According to ML-DFT-r2SCAN, PdGa5 on ZnSe(001) has an interfacial energy of 0.4 J/m^2.
At the ML-DFT-r2SCAN level, the 4H-SiC(0001)–YPb3 interface shows an interfacial energy of 1.3 J/m^2.
At the ML-DFT-r2SCAN level, the AlSb(110)–MgIr2 interface shows an interfacial energy of 0.3 J/m^2.
According to ML-DFT-r2SCAN, the InAlAs2(110)–Hf5Ge3 interface has an interfacial energy of 0.6 J/m^2.
At the ML-DFT-r2SCAN level, the CdZnTe2(001)–Er5Si3 interface shows an interfacial energy of -0.5 J/m^2.
According to ML-DFT-r2SCAN, the Si(100)–Ta2Se interface, with interfacial Bi has an interfacial energy of 0.7 J/m^2.
According to ML-DFT-r2SCAN, the GaAs(110)–Ca5Si3 interface has an interfacial energy of -0.6 J/m^2.
According to ML-DFT-r2SCAN, Ta3Sn on Cd2SeTe(001) has an interfacial energy of 0.7 J/m^2.
According to ML-DFT-r2SCAN, the InGaAs2(001)–Nb5Si3 interface has an interfacial energy of 0.9 J/m^2.
At the ML-DFT-r2SCAN level, the CdS(0001)–ScGe interface shows an interfacial energy of -1.7 J/m^2.
At the ML-DFT-r2SCAN level, the Si(111)–NbPt2 interface, with interfacial P shows an interfacial energy of 0.0 J/m^2.
According to ML-DFT-r2SCAN, the Si(111)–BaSi6 interface, with interfacial Ga has an interfacial energy of 0.0 J/m^2.
According to ML-DFT-r2SCAN, the Si(111)–YRh2 interface has an interfacial energy of -0.9 J/m^2.
According to ML-DFT-r2SCAN, Mo2B on ZnSe(001) has an interfacial energy of 1.7 J/m^2.
According to ML-DFT-r2SCAN, the Cd2SeTe(110)–Er interface has an interfacial energy of -2.7 J/m^2.
At the ML-DFT-r2SCAN level, the AlGaN2(0001)–Rh interface shows an interfacial energy of 1.0 J/m^2.